Values estimated by a neural network for possibly hypothetical materials:

Task: estimate the ML-r2SCAN result for Ga2GeO5 (010) (space group No. 10).
Answer: specific surface energy 0.91 J/m2

Q: What does ML-r²SCAN+rVV10 give for Th8VMo2Tc (021) (space group No. 47)?
A: The specific surface energy is 1.48 J/m2.